These calculated values have been blurred a little, so none is exact

We ran approximate HSE06 on C_Si–Ga_Si in 4H-carborundum and found that its binding energy for neutral pair from neutral constituents (> 0 is attractive) is 0.33 eV. We ran approximate HSE06 on Ba on Hf's site next to Sr on Hf's site in monoclinic HfO2 (P21/c) (remark: the host may rearrange around Ba_Hf–Sr_Hf(0); the host may rearrange around Ba_Hf(0); the host may rearrange around Sr_Hf(0)) and found that its binding energy for Ba_Hf[0] + Sr_Hf[0] ⇌ (Ba_Hf-Sr_Hf)[0] (> 0 is attractive) is 1.46 eV. When Ca_Zr–Ta_Zr in monoclinic zirconium oxide is calculated with approximate HSE06 (remark: the host may rearrange around Ca_Zr(0)), the binding energy for neutral pair from neutral constituents (> 0 is attractive) is 4.01 eV. When Ti on Ga's site next to a vacancy of O in β-Ga2O3 (C2/m) is calculated with approximate HSE06, the binding energy for neutral pair from neutral constituents (> 0 is attractive) is -0.71 eV. We ran approximate HSE06 on Ga_Hf–Y_Hf in hafnium zirconate (Pc, no. 7) (ordered alloy phase) (remark: some electrons of Ga_Hf–Y_Hf(-4) may be the host's own; the host may rearrange around Ga_Hf–Y_Hf(-4); some electrons of Ga_Hf(-3) may be the host's own; the host may rearrange around Ga_Hf(-3)) and found that its binding energy for EF at the CBM (> 0 is attractive) is -0.17 eV. When V_O–V_O in α-aluminium oxide is calculated with approximate HSE06, the binding energy for EF at midgap (> 0 is attractive) is 0.89 eV. When Bi on Si's site next to Ga on Si's site in diamond cubic Si (Fd-3m) is calculated with approximate HSE06, the binding energy for EF at the VBM (> 0 is attractive) is 0.48 eV. When As_N–C_N in gallium(III) nitride is calculated with approximate HSE06, the binding energy for As_N[0] + C_N[0] ⇌ (As_N-C_N)[0] (> 0 is attractive) is 0.64 eV.